ML-DFT (r2SCAN) predicts that triclinic Al2Sc5YLa8O24 (P-1, triclinic) has an ε∞ of 4.52.

ML-r2SCAN+U and HSE06 predicts that orthorhombic Mo6BaO10 (Pnma, orthorhombic) has an ε∞ of 8.4.

ML-DFT (r2SCAN) predicts that triclinic Cd5ScPuK2Te8Se (P-1, triclinic) has a high-frequency dielectric constant ε∞ (r2SCAN) of 6.81.

ML-r2SCAN and r2SCAN+rVV10 gives monoclinic Rb2Hg3I8·Na2O (Cm, monoclinic) an ε∞ of 3.90.

ML-hybrid DFT (HSE06) gives Sr2WN3 (P-1) an ε∞ of 5.36.

ML-r2SCANh gives monoclinic BiCa2NaPo4O12 (Pm, monoclinic) an ε∞ of 4.82.

ML-PBE0 gives triclinic NbScCa2Ge2O10 (P-1, triclinic) an ε∞ of 3.54.

ML-DFT (r2SCAN) gives hexagonal TiMgLi3Br9 (P6322, hexagonal) a high-frequency dielectric constant ε∞ (r2SCAN) of 3.97.

ML-DFT (r2SCAN) predicts that orthorhombic Ba2GeO4 (Pnma, orthorhombic) has a high-frequency dielectric constant ε∞ (r2SCAN) of 3.45.

ML-hybrid DFT (HSE06) predicts that NaSb3O8 (Ibam) has an ε∞ of 3.58.

ML-hybrid DFT (HSE06) gives rhombohedral RhDyBa3O6 (R-3c, rhombohedral) an ε∞ of 4.32.

ML-DFT (r2SCAN) predicts that monoclinic TeS2O6 (P21/c, monoclinic) has an ε∞ of 3.91.

ML-DFT (r2SCAN) predicts that MoSiO5 (Pnma) has an ε∞ of 3.76.

ML-hybrid DFT (HSE06) gives monoclinic AlTmLuGdO6 (P21, monoclinic) an ε∞ of 3.90.

ML-DFT (r2SCAN) gives triclinic HfTeSe2S2 (P-1, triclinic) a high-frequency dielectric constant ε∞ (r2SCAN) of 10.5.

ML-DFT (r2SCAN) gives triclinic Mn2La2SrRaSb2O12 (P-1, triclinic) an ε∞ of 4.45.